## tetragonal ordered Mg0.5Cd0.5SiAs2 [I-4]
ML-r2SCAN results
F_vib(600 K): -133 meV/atom

## tetragonal C8H8Br2CoN4 [I4122]
ML-r²SCAN+rVV10 results
F_vib(600 K): 114 meV/atom

## NaZnF3 [Pnma]
ML-r2SCAN results
F_vib(600 K): -105 meV/atom

## monoclinic Ba3In2O16V4 [P21/c]
ML-r2SCAN results
F_vib(600 K): -64 meV/atom